Learned estimates of DFT results for materials that may not exist (not simulated directly).

Formula  Symmetry  Functional  Electrical resistivity times electron mean free path (ρ·λ) for transport along the best axis [×10⁻¹⁶ Ω m²]
IrRu3Y2  P63/mmc, No. 194  ML-DFT-r2SCAN  11.6